1. (10-10) hexagonal Al2BP3O12 surface [P63/m, #176], from the bulk band edges: ML-HSE06 ionization potential 10.57 eV
2. orthorhombic TiO(NO3)2 [Imm2, #44]: ML-r2SCAN+U shear modulus 11.4 GPa
3. orthorhombic ScTaO4 [Cmc21, #36]: ML-r²SCAN energy of formation -3.42 eV per atom
4. hexagonal LiHf2(PO4)3 [P63mc, #186]: ML-r²SCAN static permittivity 7.9
5. La3PaS7 [Cmcm]: ML-r2SCAN+rVV10 bulk modulus 71 GPa
6. tetragonal Mn2GaAl [P4/mmm, #123]: ML-PBEsol shear modulus 86 GPa
7. Cs3NaCr2O8 [P-3m1]: ML-r²SCAN mean electron mass 7.6 electron masses
8. amorphous Al44Y32Hf24 oxynitride with 24% N: ML-r2SCAN+rVV10 (remark: a learned potential made the glass) Young's modulus 137 GPa
9. TbZnTl [P-62m]: ML-r²SCAN plasma frequency 1.77 eV
10. ScNi2Ga/AlP(001) stack: ML-r²SCAN interface energy 0.12 J/m²
11. hexagonal TaMoSe2O2 [P-6m2, #187]: ML-r2SCAN+D4 predicted band gap 0.00 eV
12. TbAsSe [Pnma], (013) surface: ML-PBEsol surface energy 0.80 J/m²
13. monoclinic Co2TaSe3 [P21/m, #11]: ML-r2SCAN+rVV10 plasma frequency 0.87 eV
14. rhombohedral ZrMoC2 [R3m, #160], Vac_C migration, path: the easiest: ML-r2SCAN on a learned potential's paths migration barrier 3.01 eV
15. La2ZnGa3 [Fmmm]: ML-r²SCAN shear modulus 50 GPa
16. monoclinic Rb2SiCl4F2 [C2/m, #12]: ML-r2SCAN+rVV10 mean electron mass 0.58 electron masses
17. BaZnO2(01-12) on RuAs2(001), fit 2: ML-r2SCAN+rVV10 with HSE06 band edges valence offset (film less substrate) -2.03 eV
18. rhombohedral GaNi2RuPt7Rh [R3m, #160]: ML-r²SCAN energy of formation -0.16 eV per atom
19. (010) monoclinic AgAl2PS2 surface [Cc, #9]: an ML model of the study of adsorption in HSE06 (starting from r2SCAN+rVV10's structures) adsorption energy of S by HSE06 0.04 eV
20. CsCaInS3 [C2/c], Ca on Cs's site, in the growth that favours it most: ML-r2SCAN with HSE06 band edges (remark: further charges may be stable) formation energy with Fermi level in mid gap 1.00 eV
21. (101) tetragonal In5CdSe surface [P4/mmm, #123]: ML-r²SCAN surface energy 0.32 J/m²
22. (102) tetragonal La2HfN3 surface [P4/nmm, #129]: ML-r²SCAN work function 2.38 eV
23. LaGe/InP(110) stack: ML-r2SCAN with HSE06 band edges (remark: this method failed a lab check) electron barrier 0.17 eV
24. (001) tetragonal LiTiNbO5 surface [I4/m, #87], from the bulk band edges: ML-HSE06 ionization potential 7.94 eV
25. (110) tetragonal Ta3Sb surface [P42/n, #86]: ML-PBEsol work function 3.92 eV
26. triclinic BaLi4Sc2I2O11 [P-1, #2]: ML-HSE06 predicted band gap 4.31 eV
27. Tl4BiRuO6 [Amm2]: ML-r2SCAN+U predicted band gap 0.62 eV
28. F-43m CdTe(110) on Pnma Ca2Si(001): ML-r2SCAN+rVV10 (remark: this method failed a lab check) work of separation 1.18 J/m²
29. amorphous Ge13As21Se41Te25: ML-r2SCAN+D3 (remark: a learned potential made the glass) formation energy -0.02 eV/atom
30. amorphous Ge42Sn6Te52: ML-r2SCAN+D3 (remark: a learned potential made the glass) predicted gap without tail states 0.97 eV
31. SrTiMnTe3 [F-43m], at 300 K: ML-r²SCAN isotopically pure lattice thermal conductivity 0.81 W/(m K)
32. ScSe/AlGaN2(10-10) stack: ML-r2SCAN with HSE06 band edges (remark: this method failed a lab check) electron barrier 1.58 eV